Approximate values from a learned model (not first-principles results)

Compound  Space group  Case  Theory  Remark  Result
CaCs2O7P2  No. 14  -  ML-r²SCAN+U  -  formation enthalpy -2.80 eV atom⁻¹
Mg3Zr8Ti4Au15  P4/mmm  -  ML-r²SCAN  -  formation enthalpy -0.57 eV atom⁻¹
F6TeZr2  No. 71  -  ML-HSE  -  predicted energy band gap 1.98 eV
P5H6C5S3N2  No. 13  -  ML-r²SCAN+rVV10  -  CBM effective mass 2.70 m_e
As2Bi3CaHg5Na9  No. 1  -  ML-r²SCAN+rVV10  -  bulk modulus B 25.9 GPa
Ga2O10Se2Te(1 0 0) surface  No. 14  from the bulk band edges  ML-HSE  -  IP 9.05 eV
PdCaZnGa  Amm2  -  ML-r²SCAN  -  shear modulus 27.6 GPa
Ge48Te34S18 glass (at.%)  -  -  ML-r²SCAN with HSE06's shift  a learned potential made the glass; this method failed a lab check  predicted Eg (Tauc) 0.47 eV
Cr2O12Sc3Y3  No. 230  -  ML-r²SCAN+U  without LO-TO splitting  highest-frequency Γ mode without LO–TO splitting 744 cm^-1
Ge0.71Al0.29O1.17N0.46 glass  -  -  an ML model of a learned potential  -  density 3.65 g/cm3
InxGa1−xAs (x = 0.5)/Al0.75Ga0.25As0.3125Sb0.6875 heterostructure, pseudomorphic on Al0.625Ga0.375As(001)  -  -  ML-HSE06 with spin–orbit coupling  this method failed a lab check  conduction-band edge of Al0.75Ga0.25As0.3125Sb0.6875 above that of In0.5Ga0.5As 0.47 eV
Cu3RuY4  No. 123  -  ML-r²SCAN  -  formation enthalpy -0.25 eV atom⁻¹
calcium titanium trioxide  No. 62  Ag interstitial defect  an ML model of the study of a defect (r²SCAN, against HSE06's band edges)  further charges may be stable  defect formation energy for a midgap Fermi level, minimized over the allowed atomic chemical potentials 4.55 eV
SiPd on amorphous HfO2  -  -  ML-r²SCAN  a learned potential made the glass  unrelaxed work of separation 1.62 J m⁻²
AuBiP2S6  No. 146  missing Bi atom, defect formation energy minimized over growth conditions  ML-r²SCAN with HSE06 band edges  further charges may be stable  ΔHf (EF = E_VBM + Eg/2) 0.58 eV
Al2O3–ZrO2–SiO2–HfO2 glass (22.7 mol% Al2O3, 31.9 mol% ZrO2, 30.7 mol% SiO2, 14.7 mol% HfO2)  -  -  ML-r²SCAN+rVV10  a learned potential made the glass  density 4.41 g/cm3